Neural-network predictions for known or invented materials (not simulated directly)

an ML model of a dielectric-dependent hybrid+SOC run on β-Al₀.₅In₀.₂₅Ga₁.₂₅O₃–β-AlGaO₃ heterointerface (substrate: β-AlGaO₃(010)) (remark: this method failed a lab check) finished: ΔEv (β-Al₀.₅In₀.₂₅Ga₁.₂₅O₃ relative to β-AlGaO₃) = 0.2 eV